FeCoGe4 in P4/nbm by ML-r2SCAN meta-GGA => resistivity ρ at 300 K 47 micro-ohm cm
Pr$_2$Ca$_3$Ba$_2$B$_4$ in Pmc2$_1$ by ML-r2SCAN meta-GGA => resistivity ρ at 300 K 94 micro-ohm cm
Tb2ZnGe2 in P4/mbm by ML-r2SCAN meta-GGA => resistivity ρ at 300 K 45.8 micro-ohm cm
TiAs$_2$ in Pnnm by ML-GGA-PBEsol => resistivity ρ at 300 K 47 micro-ohm cm